NaBiO<sub>2</sub> (space group C2/c), (010) face by ML-r²SCAN+rVV10 -> ionization potential (IP) 4.36 eV
Sc2Si2O7 (space group C2/m), (110) surface by ML-r2SCAN -> ionization potential (IP) 7.55 eV
olivine-type MgMnGeO<sub>4</sub>, (100) face by ML-r²SCAN+U -> ionization potential (IP) 4.42 eV
K<sub>4</sub>La<sub>3</sub>NpS<sub>8</sub> (space group R-3m), (01-12) face by ML-r²SCAN+rVV10 -> ionization potential (IP) 3.38 eV
Li<sub>2</sub>AgZn<sub>2</sub>TaO<sub>6</sub> (space group C2/m), (10-1) face by ML-r2SCAN -> ionization potential (IP) 5.05 eV
Li<sub>2</sub>Ti<sub>2</sub>O<sub>5</sub> (lithium dititanate) (space group Ccc2), (010) face by ML-r2SCAN -> ionization potential (IP) 6.69 eV
AlTeI (space group F-43m), (100) face by ML-r²SCAN+rVV10 -> ionization potential (IP) 5.96 eV
AuInSe2 (space group I-42m), (102) surface by ML-r2SCAN -> ionization potential (IP) 5.96 eV
MgTiN<sub>2</sub> (space group Fd-3m), (100) face by ML-r2SCAN -> ionization potential (IP) 4.28 eV
GdMo<sub>2</sub>SbO<sub>9</sub> (space group C2/c), (001) face by ML-r2SCAN -> ionization potential (IP) 7.41 eV
Cu<sub>2</sub>Hg<sub>3</sub>Ga<sub>2</sub>S<sub>2</sub>Cl<sub>6</sub> (space group P-1), (10-1) face by ML-r2SCAN -> ionization potential (IP) 5.64 eV
Y<sub>3</sub>Ta<sub>3</sub>Ir<sub>4</sub>O<sub>18</sub> (space group P3m1), (01-11) face by ML-LDA -> ionization potential (IP) 4.88 eV
PbSe (space group P63mc), (10-10) surface by ML-r2SCAN -> ionization potential (IP) 4.67 eV
Mg<sub>7</sub>Co<sub>2</sub>O<sub>10</sub> (space group P-1), (1-13) face by ML-r²SCAN+U -> ionization potential (IP) 4.97 eV
GaZrSe<sub>3</sub> (space group P-3m1), (10-13) face by ML-r2SCAN -> ionization potential (IP) 5.54 eV
Bi<sub>3</sub>Sb<sub>5</sub>Te<sub>2</sub>Se<sub>7</sub>S<sub>3</sub> (space group P2<sub>1</sub>/m), (001) face by ML-r²SCAN+rVV10 -> ionization potential (IP) 5.65 eV
CdGe4O9 (space group C2), (100) surface by ML-r2SCAN -> ionization potential (IP) 7.62 eV
Rb<sub>2</sub>LiTaO<sub>4</sub> (space group Fddd), (011) face by ML-r²SCAN+rVV10 -> ionization potential (IP) 4.63 eV
Be<sub>2</sub>Al<sub>3</sub>As<sub>3</sub>Te<sub>2</sub> (space group R3m), (0001) face by ML-r2SCAN -> ionization potential (IP) 5.27 eV
C<sub>10</sub>H<sub>10</sub>N<sub>2</sub>O<sub>8</sub> (space group P-1), (01-1) face by ML-r²SCAN+rVV10 -> ionization potential (IP) 6.24 eV
NbF4 (space group C2/m), (001) surface by ML-r²SCAN+rVV10 -> ionization potential (IP) 6.10 eV
RaYScO<sub>4</sub> (space group Pca2<sub>1</sub>), (100) face by ML-r2SCAN -> ionization potential (IP) 3.84 eV
SrInP (space group C2/m), (001) face by ML-r²SCAN+rVV10 -> ionization potential (IP) 3.67 eV
Al35N33O3 (space group C2/c), (110) surface by ML-r2SCAN -> ionization potential (IP) 5.22 eV